Pnma PtGe(101) on P63/mmc Sc2O2S(0001) | ML-r2SCAN+rVV10 with HSE06 band edges (remark: this method failed a lab check) | barrier height Φ_Bn: 1.38 eV
P63/mmc Zn(10-10) on P-421m BaSe3(001) | ML-r2SCAN+rVV10 with HSE06 band edges (remark: this method failed a lab check) | barrier height Φ_Bn: 0.44 eV
Im-3m Nb(110) on Ia-3 Gd2O3(110) | ML-r2SCAN+rVV10 with HSE06 band edges (remark: this method failed a lab check; 4f levels left out) | barrier height Φ_Bn: 1.17 eV
orthorhombic Ca2Ge(100) covered by cubic RhSi(111) | ML-r2SCAN+rVV10 with HSE06 band edges (remark: this method failed a lab check) | barrier height Φ_Bn: 0.56 eV
P63/mmc Ru(10-11) on I-42d SiO2(001) | ML-r2SCAN+rVV10 with HSE06 band edges (remark: this method failed a lab check) | barrier height Φ_Bn: 3.61 eV
I4/mmm In(101) on R-3 NiTiO3(0001) | ML-r2SCAN+rVV10 with HSE06 band edges (remark: this method failed a lab check) | barrier height Φ_Bn: 1.32 eV
I41md TaP(001) on I-43d Bi4Si3O12(100) | ML-r2SCAN+rVV10 with HSE06 band edges (remark: this method failed a lab check) | barrier height Φ_Bn: 2.41 eV
monoclinic B4C(010) covered by fcc Al(100) | ML-r2SCAN+rVV10 with HSE06 band edges (remark: this method failed a lab check) | barrier height Φ_Bn: 1.94 eV
tetragonal Ag4SiO4(101) covered by hexagonal Mg(0001) | ML-r2SCAN+rVV10 with HSE06 band edges (remark: this method failed a lab check) | barrier height Φ_Bn: 0.24 eV
rhombohedral GeTe(11-20) covered by tetragonal TaO2(100) | ML-r2SCAN+rVV10 with HSE06 band edges (remark: this method failed a lab check) | barrier height Φ_Bn: 0.47 eV
chalcopyrite MgGeAs2(110) covered by cubic TiC(100) | ML-r2SCAN+rVV10 with HSE06 band edges (remark: this method failed a lab check) | barrier height Φ_Bn: 0.77 eV
Cmcm HfSi2(010) on R-3m MgCN2(11-20) | ML-r2SCAN+rVV10 with HSE06 band edges (remark: this method failed a lab check) | barrier height Φ_Bn: 1.47 eV
Pm-3m PrB6(111) on R-3m GeSb2Te4(0001) | ML-r2SCAN+rVV10 with HSE06 band edges (remark: this method failed a lab check; 4f levels left out) | barrier height Φ_Bn: -0.21 eV
rhombohedral CdCl2(0001) covered by hexagonal WN(10-10) | ML-r2SCAN+rVV10 with HSE06 band edges (remark: this method failed a lab check) | barrier height Φ_Bn: 1.17 eV
cubic BaF2(111) covered by bcc Cr(100) | ML-r2SCAN+rVV10 with HSE06 band edges (remark: this method failed a lab check) | barrier height Φ_Bn: 1.81 eV
trigonal CaO2H2(0001) covered by orthorhombic Cu3Ge(100) | ML-r2SCAN+rVV10 with HSE06 band edges (remark: this method failed a lab check) | barrier height Φ_Bn: 4.39 eV